ML-r2SCAN+U gives Ba14Ra2CaIn8Fe7O48 (Fm-3m) a formation enthalpy of -2.2 eV per atom.
ML-DFT-r2SCAN gives the (213) surface of Nb3Rh4Ge (I4/mmm) a surface energy σ of 2.1 J/m².
ML-HSE06 + spin-orbit coupling gives InP0.3125As0.6875/ZnTe0.9375Se0.0625 on a (001) ZnTe substrate (remark: this method failed a lab check) a conduction band discontinuity ΔEc (positive if higher in ZnSe0.0625Te0.9375) of 1.3 eV.
ML-r2SCAN+rVV10 with HSE06 band edges gives cubic KZnF3 (100) on cubic InSb (110) a valence band discontinuity ΔEv (positive if higher in KZnF3) of -3.9 eV.